Q: What does ML-r2SCAN+rVV10 give for amorphous Sb16Ga14S70 (remark: a learned potential made the glass)?
A: The energy of formation from the elements is -0.26 eV/atom.

Task: estimate the ML-r2SCAN+rVV10 result for glassy C-B-Si (31 at.% B and 21 at.% Si, balance C, 2.679 g/cc) (remark: a learned potential made the glass).
Answer: energy of formation from the elements 0.26 eV/atom

Task: estimate the ML-r2SCAN result for amorphous W46B46Ti8 (remark: a learned potential made the glass).
Answer: energy of formation from the elements -0.09 eV/atom

Q: What does ML-r2SCAN+rVV10 give for glassy Ni₀.₅₅Si₀.₀₇C₀.₃₈ (2.475 g/cc) (remark: a learned potential made the glass)?
A: The energy of formation from the elements is 0.31 eV/atom.

Task: estimate the ML-r2SCAN+rVV10 result for glassy Sn₀.₆₉Ge₀.₁₇In₀.₀₇Sr₀.₀₇O₁.₉ (remark: a learned potential made the glass).
Answer: energy of formation from the elements -1.81 eV/atom

Task: estimate the ML-r2SCAN+rVV10 result for glassy Cr₀.₆₅H₀.₃₅ (2.048 g/cc) (remark: a learned potential made the glass).
Answer: energy of formation from the elements 0.34 eV/atom

Q: What does ML-r2SCAN+rVV10 give for glassy In₀.₀₇Sb₀.₂₈Te₀.₆₅ (remark: a learned potential made the glass)?
A: The energy of formation from the elements is -0.04 eV/atom.

Q: What does ML-r2SCAN+rVV10 give for glassy Hf₀.₄₅Sr₀.₃₁Bi₀.₂₄O₁.₅₇ (remark: a learned potential made the glass)?
A: The energy of formation from the elements is -3.04 eV/atom.

Q: What does ML-r2SCAN give for melt-quenched amorphous Mo₀.₆₈Ge₀.₃₂ (remark: a learned potential made the glass)?
A: The energy of formation from the elements is 0.12 eV/atom.

Task: estimate the ML-r2SCAN+rVV10 result for amorphous Mo67Ta17Y16 oxide (remark: a learned potential made the glass).
Answer: energy of formation from the elements -2.65 eV/atom

Task: estimate the ML-r2SCAN+rVV10 result for glassy Ge₀.₁₅Te₀.₇₆Se₀.₀₉ (remark: a learned potential made the glass).
Answer: energy of formation from the elements 0.06 eV/atom

Q: What does ML-r2SCAN+rVV10 give for glassy Ta₀.₆Ga₀.₃₂Ba₀.₀₈O₂.₀₆ (remark: a learned potential made the glass)?
A: The energy of formation from the elements is -2.78 eV/atom.